Machine-learning estimates for possibly hypothetical materials:

Calculations on UPbBr2F4 [C2/c] with ML-r²SCAN+rVV10 yield a B_0 of 42 GPa.

With an ML model of a dielectric-dependent hybrid + SOC, we obtain for a PbSn₀.₇₅Ti₀.₂₅O₃/SrZr₀.₂₅Sn₀.₇₅O₃ heterostructure on LaScO₃(001) (remark: this method failed a lab check) a valence band step from SrZr₀.₂₅Sn₀.₇₅O₃ to PbSn₀.₇₅Ti₀.₂₅O₃ of 1.2 eV.

With ML-r²SCAN+rVV10, we obtain for a CdAlSbO(112̄0) slab [R3m, no. 160] a surface energy per unit area of 0.6 J m-2.

With ML-r²SCAN, we obtain for CaPt₂In₅ [Immm, no. 71] an unscreened plasma frequency of 4.7 eV.

Calculations on TiCu2Al on c-BN(001) with ML-r²SCAN yield an energy per unit interface area of 3.3 J m-2.

Calculations on a Sr₂NdN₂Cl(011̄1) slab [P3̄m1, no. 164] with ML-r²SCAN yield a surface energy per unit area of 0.6 J m-2.

With ML-r²SCAN, we obtain for the InGaP₂(110)–Ti₃AlC₂ interface an energy per unit interface area of -1.0 J m-2.

With ML-HSE06 + SOC, we obtain for a Hg₀.₁₂₅Zn₀.₃₇₅Cd₀.₅S₀.₄₃₇₅Se₀.₅₆₂₅/In₀.₂₅Al₀.₆₈₇₅Ga₀.₀₆₂₅As heterostructure on In₀.₁₈₇₅Al₀.₈₁₂₅P(001) (remark: this method failed a lab check) a valence band step from In₀.₂₅Al₀.₆₈₇₅Ga₀.₀₆₂₅As to Hg₀.₁₂₅Zn₀.₃₇₅Cd₀.₅S₀.₄₃₇₅Se₀.₅₆₂₅ of -0.7 eV.

Calculations on melt-quenched amorphous Ge₀.₃₉Sb₀.₁₂Se₀.₄₉ with ML-r²SCAN+D3 (remark: a learned potential made the glass) yield an estimated band gap excluding tail states of 1.4 eV.

Calculations on K₄Ru(NO₂)₆ [R3̄, no. 148] with ML-r²SCAN (remark: without LO-TO splitting) yield a top zone-centre optical mode of 1423 1/cm.

With ML-r²SCAN, we obtain for a Pt₄TeSe₃(112̄0) slab [P3m1, no. 156] a work function of 5.1 eV.

Calculations on VCrGa [I4mm] with ML-r²SCAN yield a B_0 of 118 GPa.

With ML-HSE06, we obtain for MgYScHfO₆ [Pc, no. 7] an enthalpy of formation of -3.5 eV/atom.

Calculations on an InGaAs (50% In)/SiSn (6.25% Sn) heterostructure on Si₀.₀₆₂₅Ge₀.₉₃₇₅(110) with ML-HSE06 + SOC (remark: this method failed a lab check) yield a conduction band step from In₀.₅Ga₀.₅As to Si₀.₉₃₇₅Sn₀.₀₆₂₅ of 0.0 eV.

Calculations on Cd6SnTe5S2 [Pmc21] (at 300 K) with ML-r²SCAN+rVV10 yield a monoisotopic lattice thermal conductivity of 1.2 W m⁻¹ K⁻¹.

Calculations on melt-quenched amorphous Si₀.₄₅Al₀.₂₈Y₀.₂₇O₁.₇₂₅ with ML-r²SCAN (remark: a learned potential made the glass) yield a static k value of 9.

Calculations on the Al_In + In_Al antisite pair in InAl₇As₈ [F4̄3m, no. 216] (charge: 0) with ML-r²SCAN yield a defect formation energy E_form of a closely spaced antisite pair of -0.2 eV.

With ML-r²SCAN with HSE06 band edges, we obtain for Si_Al in AgHg₂AlS₄ [I4̄2m, no. 121] (remark: further charges may be stable) an ε(0/+1) − E_v of 1.5 eV.

Calculations on Y₃InN₂ [P6₃/mmc, no. 194] with ML-PBEsol yield an intrinsic resistivity at 300 K of 30 μΩ·cm.

With ML-r²SCAN, we obtain for La₂CoMn₃Ge₄ [P4̄m2, no. 115] a modulus of rigidity (G) of 58 GPa.

With ML-r²SCAN, we obtain for Rh₄ZnAl₃ [Pmmm, no. 47] an unscreened plasma frequency of 4.8 eV.

With ML-r²SCAN, we obtain for a CaPF₅(404̄1) slab [R3m, no. 160] (from the bulk band edges) an ionization energy of 7.3 eV.

With ML-r²SCAN, we obtain for Ca on CdS(0001) an energy per unit interface area of -5.3 J m-2.

Calculations on K₃Ge(OH)S₃·H₂O [P1̄, no. 2] with ML-r²SCAN yield an electronic part of the relative permittivity (ε_el) of 3.1.